# Machine-learning estimates for possibly hypothetical materials (not calculations)

Calculations on LaGa3O6 in Cmc2_1 with ML-r2SCAN+rVV10 yield a conduction-band effective mass of 0.37 mₑ.
Calculations on TaAsCl10 in P-1 with ML-r2SCAN+rVV10 yield a conduction-band effective mass of 2.47 mₑ.
Calculations on Ba10Cd2Ga3As11 in Pnma with ML-r2SCAN+rVV10 yield a conduction-band effective mass of 0.45 mₑ.
With ML-DFT (r2SCAN), we obtain for Ra2LaNbO6 in C2/m a conduction-band effective mass of 0.77 mₑ.
Calculations on Ba3CoRu2O9 in Cmcm with ML-r2SCAN+U yield a conduction-band effective mass of 10.9 mₑ.
With ML-DFT (r2SCAN), we obtain for La(BF4)3 in P63/m a conduction-band effective mass of 48 mₑ.
With ML-r2SCAN+U+rVV10, we obtain for NaCaCrCl6 in P4mm a conduction-band effective mass of 5.1 mₑ.
Calculations on Na2NpS3 in Pm with ML-DFT (r2SCAN) yield a conduction-band effective mass of 10.2 mₑ.
Calculations on SrCa3FeIr3F23 in Pnma with ML-r2SCAN+U yield a conduction-band effective mass of 31 mₑ.
With ML-r2SCAN+rVV10, we obtain for SiTeSe in C2 a conduction-band effective mass of 0.55 mₑ.
Calculations on Ag2PSe3 (silver hexaselenohypodiphosphate) in C2/m with ML-DFT (r2SCAN) yield a conduction-band effective mass of 0.275 mₑ.
With ML-DFT (r2SCAN), we obtain for Hf2Ni2AlSb in I-42d a conduction-band effective mass of 0.61 mₑ.
Calculations on HoMoO4Cl in C2/m with ML-DFT (r2SCAN) yield a conduction-band effective mass of 1.52 mₑ.
With ML-r2SCAN+U+rVV10, we obtain for PbCsVCl6 in P312 a conduction-band effective mass of 11.1 mₑ.
With ML-r2SCAN+U, we obtain for Zn2Cu(VO4)2·4H2O in P2_1/c a conduction-band effective mass of 21.4 mₑ.
With ML-DFT (r2SCAN), we obtain for Ra4Pa2MoN8 in P21 a conduction-band effective mass of 1.72 mₑ.
With ML-DFT (r2SCAN), we obtain for Na3Y2ScIn2S8 in P1 a conduction-band effective mass of 0.86 mₑ.
Calculations on Ta12MoO33 in C2 with ML-DFT (r2SCAN) yield a conduction-band effective mass of 1.10 mₑ.
With ML-DFT (r2SCAN), we obtain for Ba4Ge4Se2S in Pm a conduction-band effective mass of 0.56 mₑ.
With ML-HSE06 with spin-orbit coupling where it matters, over all directions, we obtain for Dy3ScS6 in Ia-3 a conduction-band effective mass of 0.74 mₑ.
Calculations on Zn4MnTe5 in Cmcm with ML-r2SCAN+rVV10 yield a conduction-band effective mass of 1.01 mₑ.
With ML-DFT (r2SCAN), we obtain for Sr2CaV2O8 in R-3m a conduction-band effective mass of 2.53 mₑ.
Calculations on K2RhAgH6 in P-3m1 with ML-DFT (r2SCAN) yield a conduction-band effective mass of 0.76 mₑ.
With ML-r2SCAN+U, we obtain for Li4MnSbO6 in C2 a conduction-band effective mass of 6.1 mₑ.
With ML-r2SCAN+U, we obtain for ZnVSb(FSb3)2 in P2_1/c a conduction-band effective mass of 0.77 mₑ.
Calculations on AuOBr in C2/m with ML-r2SCAN+rVV10 yield a conduction-band effective mass of 0.69 mₑ.
Calculations on BaCuSeF in P4/nmm with ML-r2SCAN+rVV10 yield a conduction-band effective mass of 0.40 mₑ.
Calculations on Ba4ScAlFe2O10 in P21/m with ML-r2SCAN+U yield a conduction-band effective mass of 16.5 mₑ.
With ML-r2SCAN+rVV10, we obtain for Y2Te2S in Cmc21 a conduction-band effective mass of 0.52 mₑ.
Calculations on MnSnVO6 in Pm with ML-r2SCAN+U yield a conduction-band effective mass of 2.39 mₑ.
Calculations on CdMnGeO4 in Imma with ML-r2SCAN+U yield a conduction-band effective mass of 0.262 mₑ.
With ML-r2SCAN+rVV10, we obtain for AlAsSe3 in Pmmn a conduction-band effective mass of 0.30 mₑ.